Output of a DFT surrogate for known or invented materials (not first-principles results):

We ran ML-r²SCAN on Y<sub>3</sub>Sc<sub>3</sub>Al<sub>2</sub>Zn<sub>8</sub>In<sub>2</sub> in No. 12 and found that its imaginary dielectric function ε<sub>2</sub> (interband only) at 1.5 eV is 23.4.

We ran ML-r²SCAN on Y<sub>3</sub>Hf<sub>3</sub>Ga<sub>2</sub>Mo<sub>2</sub>N<sub>12</sub> in No. 139 and found that its imaginary dielectric function ε<sub>2</sub> (interband only) at 1.5 eV is 3.32.

We ran ML-r²SCAN on Pd<sub>8</sub>Bi<sub>2</sub>As in No. 12 and found that its imaginary dielectric function ε<sub>2</sub> (interband only) at 1.5 eV is 25.4.

We ran ML-r²SCAN on CeMgRh in No. 189 and found that its imaginary dielectric function ε<sub>2</sub> (interband only) at 1.5 eV is 24.2.